a-W39Te10Se51 (at.%) was studied in ML-r²SCAN+rVV10 (remark: a learned potential made the glass), where its formation energy per atom (E_form) equals -0.30 eV atom⁻¹. Within ML-r²SCAN+rVV10, a-B22H43N22Si13 (ρ = 1.727 g/cm³) (remark: a learned potential made the glass) is found to have a formation energy per atom (E_form) of -0.47 eV atom⁻¹. amorphous Mo84In16 oxide was studied in ML-r²SCAN+rVV10 (remark: a learned potential made the glass), where its formation energy per atom (E_form) equals -2.22 eV atom⁻¹. Within ML-r²SCAN+rVV10, a-ZrO2-TiO2-SiO2 (molar ratio 58:24:18) (remark: a learned potential made the glass) is found to have a formation energy per atom (E_form) of -3.44 eV atom⁻¹. Within ML-r²SCAN+rVV10, a-Si0.87La0.13O0.49N0.96 (remark: a learned potential made the glass) is found to have a formation energy per atom (E_form) of -1.77 eV atom⁻¹. a-ZnO–GeO2–WO3–Ga2O3 (53.8 mol% ZnO, 25.4 mol% GeO2, 19.3 mol% WO3, 1.5 mol% Ga2O3) was studied in ML-r²SCAN+rVV10 (remark: a learned potential made the glass), where its formation energy per atom (E_form) equals -1.83 eV atom⁻¹. Within ML-r²SCAN+rVV10, a-Bi56As15Sb29 (at.%) (remark: a learned potential made the glass) is found to have a formation energy per atom (E_form) of 0.06 eV atom⁻¹. Within ML-r²SCAN+rVV10, amorphous Zr54Ti46 oxide (remark: a learned potential made the glass) is found to have a formation energy per atom (E_form) of -3.50 eV atom⁻¹. amorphous La57Sc38Zr5 oxynitride with 58% N was studied in ML-r²SCAN+rVV10 (remark: a learned potential made the glass), where its formation energy per atom (E_form) equals -2.45 eV atom⁻¹. Within ML-r²SCAN+rVV10, amorphous Si76Ti11La8Zr5 oxide (remark: a learned potential made the glass) is found to have a formation energy per atom (E_form) of -3.10 eV atom⁻¹. a-ZrO2–TiO2–Ta2O5–SiO2 (54.1 mol% ZrO2, 27.6 mol% TiO2, 10.5 mol% Ta2O5, 7.7 mol% SiO2) was studied in ML-r²SCAN+rVV10 (remark: a learned potential made the glass), where its formation energy per atom (E_form) equals -3.39 eV atom⁻¹. Within ML-r²SCAN+rVV10, a-Si0.69Y0.31O1.14N0.47 (remark: a learned potential made the glass) is found to have a formation energy per atom (E_form) of -2.66 eV atom⁻¹. Within ML-r²SCAN+rVV10, a-Ag23Ge22Sb23P32 (at.%) (remark: a learned potential made the glass) is found to have a formation energy per atom (E_form) of 0.15 eV atom⁻¹. Within ML-r²SCAN+rVV10, a-Ta2O5–SiO2–HfO2 (27.4 mol% Ta2O5, 39.5 mol% SiO2, 33.1 mol% HfO2) (remark: a learned potential made the glass) is found to have a formation energy per atom (E_form) of -3.15 eV atom⁻¹. a-Mg57Si7Se36 (at.%) was studied in ML-r²SCAN+rVV10 (remark: a learned potential made the glass), where its formation energy per atom (E_form) equals -0.94 eV atom⁻¹. Within ML-r²SCAN+rVV10, amorphous Cu88Zr12 oxynitride with 52% N (remark: a learned potential made the glass) is found to have a formation energy per atom (E_form) of -0.58 eV atom⁻¹. Within ML-r²SCAN+rVV10, a-SnO2–Ga2O3–Al2O3 (76.5 mol% SnO2, 12.3 mol% Ga2O3, 11.1 mol% Al2O3) (remark: a learned potential made the glass) is found to have a formation energy per atom (E_form) of -2.01 eV atom⁻¹. a-Sc2O3–HfO2 (69.5 mol% Sc2O3, 30.5 mol% HfO2) was studied in ML-r²SCAN+rVV10 (remark: a learned potential made the glass), where its formation energy per atom (E_form) equals -3.77 eV atom⁻¹. a-ZnO–SnO2–SiO2 (40 mol% ZnO, 38 mol% SnO2, 22 mol% SiO2) was studied in ML-r²SCAN+rVV10 (remark: a learned potential made the glass), where its formation energy per atom (E_form) equals -1.99 eV atom⁻¹. Co52Fe27Si5B16 metallic glass (at.%) was studied in ML-r2SCAN meta-GGA (remark: a learned potential made the glass), where its formation energy per atom (E_form) equals -0.01 eV atom⁻¹. Within ML-r²SCAN+rVV10, a-Y0.46Al0.41Hf0.13O0.6N0.65 (remark: a learned potential made the glass) is found to have a formation energy per atom (E_form) of -2.49 eV atom⁻¹. Co81Sc10Fe9 metallic glass (at.%) was studied in ML-r2SCAN meta-GGA (remark: a learned potential made the glass), where its formation energy per atom (E_form) equals 0.01 eV atom⁻¹. Within ML-r2SCAN meta-GGA, amorphous Ni47Zn40Nb13 (remark: a learned potential made the glass) is found to have a formation energy per atom (E_form) of -0.11 eV atom⁻¹. Al25W75 metallic glass was studied in ML-r2SCAN meta-GGA (remark: a learned potential made the glass), where its formation energy per atom (E_form) equals 0.27 eV atom⁻¹. amorphous C25Si36H39 at 2.375 g/cm³ was studied in ML-r²SCAN+rVV10 (remark: a learned potential made the glass), where its formation energy per atom (E_form) equals 0.04 eV atom⁻¹. a-Ge31Te9Se26S34 (at.%) was studied in ML-r²SCAN+rVV10 (remark: a learned potential made the glass), where its formation energy per atom (E_form) equals -0.19 eV atom⁻¹. amorphous Zn48In37Ga15 oxide was studied in ML-r²SCAN+rVV10 (remark: a learned potential made the glass), where its formation energy per atom (E_form) equals -1.71 eV atom⁻¹. Within ML-r²SCAN+rVV10, a-Zn0.63Ti0.3Ge0.07O0.62N0.5 (remark: a learned potential made the glass) is found to have a formation energy per atom (E_form) of -1.54 eV atom⁻¹. Within ML-r²SCAN+rVV10, amorphous P15Ge10Se75 (remark: a learned potential made the glass) is found to have a formation energy per atom (E_form) of -0.03 eV atom⁻¹. a-Ta2O5–SiO2–SrO (39.9 mol% Ta2O5, 44.8 mol% SiO2, 15.4 mol% SrO) was studied in ML-r²SCAN+rVV10 (remark: a learned potential made the glass), where its formation energy per atom (E_form) equals -3.06 eV atom⁻¹. amorphous Zr43N29Ta7W21 was studied in ML-r2SCAN meta-GGA (remark: a learned potential made the glass), where its formation energy per atom (E_form) equals -0.72 eV atom⁻¹. amorphous Ti64La20Ni16 oxide was studied in ML-r²SCAN+rVV10 (remark: a learned potential made the glass), where its formation energy per atom (E_form) equals -3.28 eV atom⁻¹.